Estimates, from a fitted model

Each compound, then its ML-estimated lattice parameter a [nm]
Cu3Fe4MnO12 (Im-3, no. 204): 0.701
Ga2LaOs2 (I4/mmm, no. 139): 0.4840
LuGaCuTe4 (R-3m): 0.632
CaW0.77Mo0.23S4 (I41/a, no. 88): 0.668
HoSi0.92C0.75 (P6/mmm): 0.4137
AuLi2Ti (F-43m, no. 216): 0.673
Cl8Li6Mg (Fm-3m, no. 225): 0.835
GeSb2Te (Im-3, no. 204): 0.4651
Br6Cs2RbTb (Fm-3m, no. 225): 1.173
CCs3FeO7S (P41, no. 76): 0.799
CeGe3Ru (P63/mmc, no. 194): 0.4467
N2Ni13Tm3 (P6/mmm, no. 191): 0.4625
Nd5Pt2B6 (R-3m): 0.6288
CuSe4V2 (Fd-3m, no. 227): 1.081
LaNi1.33B3.67 (P6/mmm, no. 191): 0.4179
H5K3Mg (P4/mbm, no. 127): 0.704
NdO6RuSr2 (Fm-3m, no. 225): 0.708
AgCaTeF (P4/nmm): 0.4274
LaRh2Sb2 (I4/mmm, no. 139): 0.4504
Ca6O17Ti4Yb2 (P63/mmc, no. 194): 0.6299
Nb0.8Cr2.2 (Fd-3m, no. 227): 0.663
Ga0.45In0.55Cu0.78Se2 (I-42d): 0.5713
Ni0.8Mg0.2Al2O4 (Fd-3m, no. 227): 0.825
Ga3Se (Fm-3m): 0.5464